# Properties predicted by machine learning for materials that may not exist (not calculations)

ML-DFT-r2SCAN run on Mg16HfGe7O32 (20-1) surface in C2, no. 5 finished: surface formation energy = 1.32 J/m²
ML-DFT-r2SCAN run on Sc3NiZn2 in Cmmm finished: Drude plasma energy ħΩ_p = 4.25 eV
an ML model of the study of a defect (r2SCAN+rVV10, against HSE06's band edges) run on Ge3O4 in P2_1/c, no. 14, Fe incorporated on the Ge sublattice (FeGe) (remark: further charges may be stable) finished: defect formation energy (DFE) with E_F at the center of the band gap, under defect-favoring growth conditions = 0.88 eV
ML-r2SCAN+rVV10 with HSE06 band edges run on BaMg2Bi2 in P-3m1, Cr on Mg's site (remark: further charges may be stable) finished: (−/0) CTL above the VBM = 0.52 eV
ML-r2SCAN+rVV10 with HSE06 band edges run on Fm-3m CeO2(111)/I4/mmm Ca4Bi2O(001), coincidence cell 2 finished: valence-band edge of CeO2 above that of Ca4Bi2O = -3.35 eV
ML-DFT-r2SCAN run on amorphous Zr58Mo14Hf10Ir18 alloy (remark: a learned potential made the glass) finished: density = 9.73 g/cm³
ML-r2SCAN+rVV10 with HSE06 band edges run on P6/mmm MgB2(10-11)/P-31m CaSb2O6(10-11) stack (remark: this method failed a lab check) finished: n-SBH = 0.43 eV
ML-DFT-HSE06 run on a-Sb35Se28S37 (remark: a learned potential made the glass) finished: estimated gap without tail states = 1.76 eV
ML-DFT-r2SCAN run on W35Mo in P-6m2 finished: shear modulus G = 157 GPa
an ML model of the study of adsorption in HSE06+D4 (starting from r2SCAN's structures) run on V-Cr compound V8Cr in I4/mmm, no. 139, (411) face finished: H adsorption energy (HSE06+D4) = -1.21 eV
ML-r2SCAN with HSE06 band edges run on Zn3O(SO4)2 in P2_1/m, no. 11, In incorporated on the Zn sublattice (InZn), under the most favorable growth conditions for the defect (remark: further charges may be stable) finished: defect formation energy with E_F halfway between the VBM and CBM = 0.48 eV
ML-r2SCAN+rVV10 run on RbHoZrBr4Cl4 in C2/c finished: enthalpy of formation = -2.16 eV atom⁻¹
ML-r2SCAN+rVV10 run on Pd(001) bonded to Sn-terminated Zr2SnC(0001) (211 MAX structure) (remark: this method failed a lab check) finished: ideal work of separation = 3.98 J/m²
ML-DFT-HSE06 run on Sr3B6O11F2 (001) surface in P2_1, no. 4, from the bulk band edges finished: E_vac − E_VBM = 7.42 eV
ML-DFT-r2SCAN run on C49-TiSi2 on O-terminated diamond(111) finished: γ_int = -5.16 J/m²
ML-r2SCAN+rVV10 run on Al3Sc(111) bonded to ZrO2(111) (baddeleyite structure) (remark: this method failed a lab check) finished: ideal work of separation = 1.16 J/m²
ML-DFT-r2SCAN run on Hf6GaN in P-1 finished: enthalpy of formation = -0.62 eV atom⁻¹
ML-DFT-r2SCAN run on Zr2Ni on H-terminated diamond(110) finished: γ_int = 0.87 J/m²
ML-r2SCAN with HSE06 band edges run on Ir2S3 in Pbcn, interstitial H (remark: further charges may be stable) finished: (0/+) CTL above the VBM = 1.40 eV
ML-evGW0 run on Li2AlGaSe2S2 in P-1, no. 2 finished: estimated VBM–CBM gap = 4.80 eV
ML-r2SCAN+rVV10 run on amorphous Ti79Ge21 oxide (remark: a learned potential made the glass) finished: E = 105 GPa
ML-r2SCAN+rVV10, quasi-harmonic to first order run on ZrGeBi in Cmcm, no. 63 finished: mean linear thermal expansion coefficient at 300 K from r2SCAN = 11.6 10⁻⁶/K
ML-r2SCAN+rVV10 run on Ti2NCl2 in Cmm2 finished: compression modulus = 48.7 GPa
ML-r2SCAN with HSE06 band edges run on MoPt2Si3–Ge(110) interface (remark: this method failed a lab check) finished: n-SBH = 0.65 eV